Machine-learning estimates, not calculations

When a Fe-on-Ge substitution adjacent to the vanadium interstitial in argutite (GeO2) is calculated with ML-HSE06, the complex binding energy for Fe(Ge)^{-1} + vanadium(i)^{+1} → (Fe(Ge)–vanadium(i))^{0} (positive if bound) is 1.17 eV.